Formula  Symmetry  Method  CBM effective mass [m0]
MnBa₂N₃  P-1, No. 2  ML-r2SCAN  2.02
NbGdSr₂O₆  Cc, No. 9  ML-r2SCAN  1.33
PuCd₂F₈  C2, No. 5  ML-r2SCAN  30
CsNb2CdTe6MoAu  Cmme  ML-r²SCAN+rVV10  1.07
A-type samarium(III) oxide  -  ML-r2SCAN  0.88
RbScC₂O₆  R-3, No. 148  ML-r2SCAN  1.57
NbCe₈AlCa₁₀Si₁₀O₅₀  P-1, No. 2  ML-r2SCAN  48
cubic antiperovskite Mg₃PN  -  ML-r²SCAN+rVV10  0.35
TlCd₂AgSe₄  I-42m, No. 121  ML-HSE06 with spin-orbit coupling where it matters, over all directions  0.072
CrBaO₃  C222₁, No. 20  ML-r²SCAN+U  12.4
GaLaBa₂Te₅  P-1, No. 2  ML-r²SCAN+rVV10  0.48
CaHf3Mg4Al2Bi6Ru8  P-1  ML-r2SCAN  0.62